Surrogate-model predictions

Within surrogate r2SCAN+rVV10, Pm-3m SrTl(111) on I41/amd Sn(101) is found to have a work of separation of 1.3 J/m². a hexagonal YCu5(10-10)/cubic AuZn(110) junction was studied in surrogate r2SCAN+rVV10, where its work of separation equals 2.8 J/m². Within surrogate r2SCAN+rVV10, a monoclinic ZrTe3(001)/trigonal AlAsO4(01-12) junction (remark: this method failed a lab check: work of separation) is found to have a work of separation of 0.4 J/m². R-3m PtCoO2(0001) on P-3m1 MgBe2N2(10-11) was studied in surrogate r2SCAN+rVV10 (remark: this method failed a lab check: work of separation), where its work of separation equals 3.1 J/m². Within surrogate r2SCAN+rVV10, Pm-3m TmAu(111) on P-3m1 HfSe2(0001) (remark: this method failed a lab check: work of separation) is found to have a work of separation of 1.4 J/m². P6/mmm ZrB2(10-11) on F-43m InAs(110) was studied in surrogate r2SCAN+rVV10 (remark: this method failed a lab check: work of separation), where its work of separation equals 1.7 J/m². a cubic NbC(100)/tetragonal AgYTe2(100) junction was studied in surrogate r2SCAN+rVV10 (remark: this method failed a lab check: work of separation), where its work of separation equals 0.5 J/m². Within surrogate r2SCAN+rVV10, I4/mcm Ta5Ge3(110) on Fm-3m Co(111) is found to have a work of separation of 4.2 J/m². a cubic ZrRh3(110)/rhombohedral LaAlO3(10-14) junction was studied in surrogate r2SCAN+rVV10 (remark: this method failed a lab check: work of separation), where its work of separation equals 2.1 J/m². Within surrogate r2SCAN+rVV10, a cubic GaP(110)/hexagonal CrSi2(10-10) junction is found to have a work of separation of 1.8 J/m². C2/m Pt3Si(110) on I41/amd YSi2(001) was studied in surrogate r2SCAN+rVV10, where its work of separation equals 3.7 J/m². Co(0001) on top of Cu2O(111) (cuprite type) was studied in surrogate r2SCAN+rVV10 (remark: this method failed a lab check: a work of adhesion's change between two substrates), where its work of separation equals 2.3 J/m².